# Output of a DFT surrogate for materials that may not exist (not first-principles results)

ML-r²SCAN gives Li2B2Si5 (space group Cmcm) a mean sound speed of 5.99 km/s. ML-r²SCAN gives BaLaCuS$_3$ (space group Pnma, no. 62) a mean sound speed of 2.81 km/s. ML-r²SCAN gives BiMnF$_6$ (space group R-3, no. 148) a mean sound speed of 1.89 km/s. ML-r²SCAN gives Ti$_4$AsCS$_2$ (space group Imm2, no. 44) a mean sound speed of 5.00 km/s. ML-r²SCAN gives Ti3CTe2 (space group Fddd) a mean sound speed of 3.31 km/s. ML-r2SCAN+rVV10 gives BiSiSe (space group Pnma, no. 62) a mean sound speed of 1.67 km/s. ML-r²SCAN predicts that CrPt6Co (space group P4/mmm) has a mean sound speed of 2.53 km/s. ML-r²SCAN predicts that Rb6Be4O(CO3)6 (space group R-3) has a mean sound speed of 2.25 km/s. ML-r²SCAN predicts that Be$_2$Ge$_5$N$_8$ (space group Cc, no. 9) has a mean sound speed of 5.41 km/s. ML-r²SCAN predicts that HfIr$_2$Au$_4$P$_4$ (space group Pm, no. 6) has a mean sound speed of 1.98 km/s. ML-r²SCAN predicts that La3HfSn4PdRu3 (space group I4/mmm) has a mean sound speed of 2.46 km/s. ML-r2SCAN+rVV10 predicts that LiTa$_4$S$_8$ (space group Pm, no. 6) has a mean sound speed of 2.58 km/s. ML-r2SCAN+U predicts that ScGa$_3$(BO$_3$)$_4$ (space group R32, no. 155) has a mean sound speed of 4.86 km/s. ML-r²SCAN gives Sc$_2$PdP$_3$ (space group C2/m, no. 12) a mean sound speed of 3.73 km/s. ML-r²SCAN predicts that Co3PdSb4 (space group Cmmm) has a mean sound speed of 2.87 km/s. ML-r²SCAN gives In2CaO6 (space group P-31m) a mean sound speed of 3.26 km/s. ML-r2SCAN+U gives Mn$_2$Si$_2$O$_7$ (space group P1, no. 1) a mean sound speed of 4.40 km/s. ML-r²SCAN predicts that Sc$_6$AlSe$_2$ (space group P-6m2, no. 187) has a mean sound speed of 3.78 km/s. ML-r2SCAN+rVV10 predicts that C$_4$H$_{11}$ClSi (space group Pna2$_1$, no. 33) has a mean sound speed of 1.92 km/s. ML-r²SCAN gives Mg$_{20}$Ir$_4$Rh$_6$Au$_5$ (space group R-3m, no. 166) a mean sound speed of 2.62 km/s. ML-r²SCAN gives MgPt$_3$Ga$_2$ (space group P-3m1, no. 164) a mean sound speed of 1.52 km/s. ML-r²SCAN gives Dy$_3$MnGaS$_7$ (space group P6$_3$, no. 173) a mean sound speed of 2.88 km/s. ML-r²SCAN predicts that TeMo2S4 (space group P-1) has a mean sound speed of 2.42 km/s. ML-r²SCAN predicts that Ca$_3$Y$_3$Ti$_3$Nb (space group P4/nmm, no. 129) has a mean sound speed of 2.65 km/s.